Surrogate-model predictions

- hexagonal LaGa2(10-12)/face-centered cubic Pt(100) stack: ML-predicted r²SCAN+rVV10 work per unit area to separate the interface into two free surfaces 4.32 J m⁻²